ML-HSE06 on a learned potential's paths gives Mg hopping between interstitial positions in Mg₆HfS₈ in Fm-3m (ion charge: 2, path: the easiest) a diffusion energy barrier of 1.63 eV. ML-r²SCAN predicts that Ga₆(BSe₃)₅F₃ in P6₃/m has an E_form of -0.78 eV/atom. ML-r²SCAN predicts that CdTi/amorphous HfO₂ (remark: a learned potential made the glass; this method failed a lab check) has an effective work function of the metal on the dielectric of 3.56 eV. ML-r²SCAN+rVV10 predicts that K₂Ag₃Cl₅ in C2/m has an effective mass of holes of 1.92 m₀. ML-r²SCAN+rVV10 predicts that amorphous In63Pb22Sb10Hf5 oxide (remark: a learned potential made the glass) has an elastic modulus of 76 GPa. ML-r²SCAN gives Zr₁₅Ga₂Si₄RuPt₂ in Amm2 an E_form of -0.76 eV/atom. ML-r²SCAN+rVV10 with HSE06 band edges predicts that the orthorhombic BaB₂Se₆(001)/monoclinic AlGa₃N₄(010) [wurtzite (11-20)] interface has a valence band lineup (BaB₂Se₆ measured from AlGa₃N₄) of 0.35 eV. ML-r²SCAN gives Ni₃Pt₂Sb₂ in R3c an estimated energy band gap of 0.00 eV. ML-r²SCAN+rVV10 predicts that the ThSe₃ bilayer (remark: this method failed a lab check) has a separation energy per unit area of 0.277 J/m². ML-r²SCAN gives Nb₈BeN₄ in C2/m a room-temperature resistivity of 75 μΩ-cm. ML-r²SCAN with HSE06 band edges gives the InP(110)/Ta₂C interface (remark: this method failed a lab check) a Φ_Bn of 0.19 eV. ML-r²SCAN+rVV10, quasi-harmonic to first order gives SrRhBi₃ in Pmn2₁ a direction-averaged linear expansion coefficient α_L(300 K) computed with the r2SCAN functional of 13.7 ×10⁻⁶ K⁻¹. ML-RPBE gives the (110) facet of ScTi in Pm-3m an E_ads(H) from RPBE of -0.96 eV. ML-r²SCAN+rVV10 gives K8H2BrCl3F2 in P-1 an E_form of -1.92 eV/atom. ML-r²SCAN predicts that Ca₂TiO₄ in Pnma has a low-frequency dielectric constant of 8.6. ML-r²SCAN+rVV10 predicts that the (001) facet of Ga₄SnSb₂Te in P-4m2 has a work function Φ of 4.49 eV.